These calculated values have been blurred a little, so none is exact.

The grain-boundary segregation free energy ΔG_seg obtained with approximate r2SCAN for Au with W in solid solution (650 K) is about -0.37 eV.
The approximate r2SCAN result for the grain-boundary segregation free energy ΔG_seg of Cu with C in solid solution (700 K) is -0.9 eV.
Next is In in Au at 550 K, where approximate r2SCAN puts the grain-boundary segregation free energy ΔG_seg at about -0.30 eV.
Approximate r2SCAN | O in hcp Co at 450 K | grain-boundary segregation free energy ΔG_seg | about -0.77 eV
